Properties predicted by machine learning for known or invented materials (not calculations).

When In₂AsP(001) contacted by Sc is calculated with ML-r²SCAN, the energy per unit interface area is -3.1 J m-2.
We ran ML-r²SCAN on orthorhombic Cr₄V (Fmmm) and found that its bulk modulus B is 109 GPa.
We ran ML-r2SCAN with HSE06 band edges on CdTe(001) contacted by V₅Si₃ (remark: this method failed a lab check) and found that its n-type Schottky barrier is 0.4 eV.
When orthorhombic In₄BaCd (Immm) is calculated with ML-r2SCAN+rVV10, the shear modulus is 19 GPa.
When Cu on W's site in Cu2WS7 (P21) is calculated with ML-HSE (remark: further charges may be stable), the (0/+1) level relative to the valence band maximum is 0.2 eV.
We ran ML-r2SCAN+rVV10 on B₀.₈₇Ga₀.₁₃O₁.₅ glass (remark: a learned potential made the glass) and found that its elastic modulus (E) is 36 GPa.
We ran ML-r2SCAN+rVV10 on orthorhombic Hf₄B₃C₂ (Cmcm) and found that its predicted band gap is 0.0 eV.
We ran ML-r²SCAN on tetragonal InSr₂Ge (P4/mmm) and found that its bulk modulus B is 35 GPa.